ML-r²SCAN gives a-Hf₀.₄₅Al₀.₃₃In₀.₂₂O₁.₇₂ (remark: a learned potential made the glass) a static dielectric constant of 15.1.

ML-r²SCAN gives amorphous Ge53Te20Se27 (remark: a learned potential made the glass) a static dielectric constant of 25.6.

ML-r²SCAN gives a-Nb₀.₇₆Ba₀.₂₄O₂.₁₄ (remark: a learned potential made the glass) a static dielectric constant of 19.5.

ML-r²SCAN gives a-Nb₀.₅₁Ti₀.₃₃La₀.₁₆O₂.₁₇ (remark: a learned potential made the glass) a static dielectric constant of 26.4.

ML-r²SCAN predicts that amorphous Zr59Sc21Hf20 oxide (remark: a learned potential made the glass) has a static dielectric constant of 22.6.

ML-r²SCAN predicts that amorphous N69Ga28Al3 oxide (remark: a learned potential made the glass) has a static dielectric constant of 7.01.

ML-r²SCAN gives amorphous Zr48Mo42In10 oxide (remark: a learned potential made the glass) a static dielectric constant of 17.1.

ML-r²SCAN gives amorphous hafnium zirconium aluminum magnesium oxynitride (Zr/(Hf+Zr+Al+Mg) = 0.27, Al/(Hf+Zr+Al+Mg) = 0.19, Mg/(Hf+Zr+Al+Mg) = 0.17, N/(N+O) = 0.28) (remark: a learned potential made the glass) a static dielectric constant of 19.8.